## Be2CrF6 [P4/mmm, No. 123]
ML-r2SCAN+U results
shear modulus G: 27.9 GPa

## Zn5Se4S [I-4]
ML-r²SCAN results
shear modulus G: 31.2 GPa

## Sc2MgAl [Fm-3m]
ML-r²SCAN results
shear modulus G: 45.1 GPa

## Y7InN7 [P4/mmm, No. 123]
ML-PBEsol results
shear modulus G: 97 GPa

## Mg30MnCrO32 [P4/mmm, No. 123]
ML-r2SCAN+U results
shear modulus G: 122 GPa

## Ge5Te6 [R-3, No. 148]
ML-r²SCAN results
shear modulus G: 11.3 GPa

## ScOs4B4 [I4_1/acd, No. 142]
ML-r²SCAN results
shear modulus G: 126 GPa

## Ta4CoSi [P4/mcc, No. 124]
ML-r²SCAN results
shear modulus G: 133 GPa

## MgAl4Zn2SiPd5 [P6_3mc, No. 186]
ML-r²SCAN results
shear modulus G: 46.3 GPa

## Zr2HgC [P63/mmc]
ML-r²SCAN results
shear modulus G: 63 GPa

## Ca2IrPdGe4 [Amm2]
ML-r²SCAN results
shear modulus G: 31.9 GPa

## Ca4Ni2TeWO12 [C2/m, No. 12]
ML-r2SCAN+U results
shear modulus G: 72 GPa